Note: every value here is a machine-learned estimate of the named method's result; none was calculated or measured. Some random noise has been added.

Method: surrogate r2SCAN; property: relaxed adhesion energy (work per area to split the interface, minimized over which surface keeps the impurity); structure: Rh(111) bonded to Sr-ended SrHfO3(101) (orthorhombic perovskite structure) with 6.0 atoms/nm² of H in between (remark: not checked against measurements); value: 0.93 J/m².
Density functional theory with surrogate r2SCAN puts the film-substrate work of separation (including relaxation, with the impurity remaining on the surface where it is more stable) for Cd(0001) deposited over an amount of Cl equivalent to 0.88 ML on LaOBr(001) (matlockite structure) (remark: not checked against measurements) at 0.1 J/m2.
The surrogate r2SCAN+rVV10 functional places the relaxed separation work (lower of the values for leaving the impurity on the film or on the substrate) for a film of K(110) on MoC(10-11) (tungsten carbide structure) with C at a dose of 1.1e15 cm^-2 at the interface (remark: this method has passed no lab check, and failed one on pairs that react) at about 1.10 J/m².
Within surrogate r2SCAN, the relaxed film-substrate work of separation for W(110)/LaAlO3(11-20) (rhombohedral perovskite structure) with N at a coverage of 0.58 ML between film and substrate (remark: not checked against measurements) comes to about 1.1 J/m2.
As for the Rh(001)/tetragonal zirconia-type HfO2(101) junction incorporating an amount of C equivalent to 0.50 ML (remark: this method failed a lab check: a work of adhesion's change between two substrates), the interfacial work of separation with surrogate r2SCAN+rVV10 comes out at 1.1 J/m2.
For an overlayer of Os(0001) on B-ended aluminium diboride-type NbB2(0001) with S impurities at 1.4e15 cm⁻² at the buried interface (remark: not checked against measurements), the surrogate r2SCAN relaxed work of separation is 1.0 J/m2.
Estimated relaxed adhesion energy (work per area to split the interface, minimized over which surface keeps the impurity) for the Pb(111)/Nb-ended NbB2(0001) (aluminium diboride structure) interface after the addition of 5.3e14 atoms/cm² of F (remark: this method has passed no lab check, and failed one on pairs that react) (surrogate r2SCAN+rVV10): 1.4 J/m2.
Entry for the Al(111)/SrF2(110) (fluorite structure) stack with 2.8e14 H atoms per square centimetre between the layers (remark: not checked against measurements): surrogate r2SCAN relaxed film-substrate work of separation = 0.6 J/m2.
Evaluating the relaxed separation work (lower of the values for leaving the impurity on the film or on the substrate) for Co-ended CoSi(111) (FeSi structure) coated with W(110), with O at a coverage of 0.43 ML at the boundary (remark: this method has passed no lab check, and failed one on pairs that react) with surrogate r2SCAN+rVV10 gives about 2.4 J/m2.
The surrogate r2SCAN data give the relaxed separation work (lower of the values for leaving the impurity on the film or on the substrate) for a layer of Cr(110) on a substrate of X2 oxyorthosilicate-type Y2SiO5(001) with Cr at a dose of 4.8e14 cm^-2 sandwiched between them (remark: not checked against measurements) as 1.4 J/m².
In the surrogate r2SCAN+rVV10 description of the Ag(111)-on-Ti-ended 211 MAX-type Ti2AlC(0001) interface carrying Cl at a dose of 1.2e15 cm^-2 (remark: this method has passed no lab check, and failed one on pairs that react), the separation energy per unit area (after relaxation, impurity kept on the side that minimizes the energy) is 0.37 J/m².
For the Ag(001)/rutile-type IrO2(101) junction incorporating an amount of B equivalent to 1/3 ML (remark: not checked against measurements), surrogate r2SCAN gives the relaxed adhesion energy (work per area to split the interface, minimized over which surface keeps the impurity) as 0.8 J/m².
The entry for Si-ended A15-type Mo3Si(110) coated with Pb(001), with 4.0e14 C atoms per square centimetre at the boundary (remark: not checked against measurements) records the surrogate r2SCAN work of separation (relaxed separated slabs minus the joined interface, per unit area, with the impurity on its preferred side) as 1.0 J/m2.
What does surrogate r2SCAN+rVV10 give for the relaxed work of separation (impurity left on the energetically preferred surface) of a film of Mo(110) on rock salt-type TiN(110) with O impurities at 1.1e15 cm⁻² at the interface (remark: this method has passed no lab check, and failed one on pairs that react)? 2.7 J/m2.
If you need the relaxed work of separation (cost per unit area of detaching the film, with the impurity on the more favourable face) for an interface holding B at a coverage of 1/4 ML between Al(111) and antifluorite-type Li2O(111) (remark: this method failed a lab check: a work of adhesion's change between two substrates), surrogate r2SCAN+rVV10 gives 1.2 J/m².
